Machine-learning estimates, not calculations

Within ML-predicted DFT-HSE06, a complex of a substitutional F dopant and vanadium at an interstitial site in diamond cubic silicon (remark: shallow levels aren't counted) is found to have a (2+/+) CTL above the VBM of 0.08 eV.

A complex of a Fe-on-Hf substitution and Mn at an interstitial site (Fe(Hf)–Mn(i)) in monoclinic hafnia was studied in ML-DFT-HSE06 (remark: shallow levels aren't counted), where its (4+/3+) CTL above the VBM equals 0.58 eV.

Al on Mo's site next to Zr on Mo's site in 2H-MoS2 (P63/mmc) was studied in ML-predicted DFT-HSE06 (remark: shallow levels aren't counted), where its (-/2-) CTL above the VBM equals 0.19 eV.

A complex of a Ti-on-Mg substitution and C at an interstitial site (Ti(Mg)–C(i)) in rock-salt magnesium oxide was studied in surrogate DFT-HSE06 (remark: shallow levels aren't counted), where its (4+/3+) CTL above the VBM equals 1.38 eV.